Pnma Ca3SiO(100) on P4mm BaTiO3(110) | ML-r2SCAN+rVV10 (remark: this method failed a lab check) | ideal work of separation 1.17 J m⁻²
P-3m1 Nd2O3(01-11) on a F-43m GaAs(111)B substrate, lattice match 2 | ML-r2SCAN+rVV10 (remark: this method failed a lab check) | ideal work of separation 1.13 J m⁻²
Fm-3m LiI(110) on an Aea2 Si2CN4(100) substrate | ML-r2SCAN+rVV10 (remark: this method failed a lab check) | ideal work of separation 0.60 J m⁻²
Ia-3 Lu2O3(110) on a R-3c Al2O3(0001) substrate | ML-r2SCAN+rVV10 (remark: this method failed a lab check) | ideal work of separation 2.96 J m⁻²
P-4m2 Ga2AsP(100) [zincblende (110)] on a Pnma ZrGe(001) substrate | ML-r2SCAN+rVV10 (remark: this method failed a lab check) | ideal work of separation 1.46 J m⁻²
P6/mmm NbB2(10-11) on P63mc MgTe(10-10) | ML-r2SCAN+rVV10 (remark: this method failed a lab check) | ideal work of separation 0.86 J m⁻²
Pm-3m SrTiO3(100) on a R-3m RbTbSe2(10-14) substrate | ML-r2SCAN+rVV10 (remark: this method failed a lab check) | ideal work of separation 1.12 J m⁻²
Pm-3m HoMg(110) on a Pm-3m TiTc(110) substrate | ML-r2SCAN+rVV10 (remark: this method failed a lab check) | ideal work of separation 3.35 J m⁻²
I4/mmm TiAl3(112) on a P63mc GaN(10-10) substrate | ML-r2SCAN+rVV10 (remark: this method failed a lab check) | ideal work of separation 2.44 J m⁻²
P63/mmc InGaO3(0001) on a Fm-3m Cs2SnCl6(110) substrate | ML-r2SCAN+rVV10 (remark: this method failed a lab check) | ideal work of separation 0.29 J m⁻²
P-4m2 InGaP2(001) [zincblende (100)] on a P63/mmc LaSeF(10-10) substrate | ML-r2SCAN+rVV10 (remark: this method failed a lab check) | ideal work of separation 0.64 J m⁻²
Pnnm NiSb2(101) on C2/m MgMoO4(010) | ML-r2SCAN+rVV10 (remark: this method failed a lab check) | ideal work of separation 0.33 J m⁻²